| compound | symmetry | theory | average electron effective mass [mₑ] |
|---|---|---|---|
| Hg$_4$Mg$_2$O$_3$S$_3$ | #2 | ML-r²SCAN | 0.23 |
| F$_6$IrLiRb | #149 | ML-r²SCAN | 27 |
| CrI$_7$Na$_2$PoPt | #148 | ML-r2SCAN+rVV10 | 1.4 |
| MgS$_4$Zn$_3$ | #156 | ML-r²SCAN | 0.22 |